# Surrogate-model predictions for materials that may not exist (not simulated directly)

Hf7Zr8Mn8Sn in C2 was studied in ML-r2SCAN, where its imaginary part of the interband dielectric function at 5 eV equals 9.

Mo3Bi in C2/m was studied in ML-r2SCAN+rVV10, where its imaginary part of the interband dielectric function at 5 eV equals 14.

Ni3RhZn4 in R-3m was studied in ML-r2SCAN, where its imaginary part of the interband dielectric function at 5 eV equals 7.3.

ZrAu in Pm-3m was studied in ML-r2SCAN, where its imaginary part of the interband dielectric function at 5 eV equals 9.